compound, space group, method, remark, result
"In0.875Ga0.125As0.4375P0.5625/In0.375Al0.625P heterojunction, coherently strained to (001)-oriented InP", -, ML-HSE06+SOC, this method failed a lab check, electron barrier from the first layer into the second 0.44 eV
titanium nitride (TiN), P-6, ML-r²SCAN, -, plasma frequency 2.68 eV
YF3(111) covered by Pt(001), -, ML-r2SCAN+rVV10 with HSE06 band edges, -, electron barrier 5.18 eV
zinc hafnium sulfide (ZnHfS3), R3c, ML-HSE06, -, estimated band gap 2.46 eV